# Output of a DFT surrogate for real and hypothetical materials (not simulated directly)

ML-HSE06 run on BaU2O4(PO4)2 (P1) finished: estimated smallest direct gap = 4.15 eV